compound	symmetry	functional	electron band mass [m_e]
Mg3CdO12	Cmcm	ML-HSE06 with spin-orbit coupling where it matters, over all directions	3.5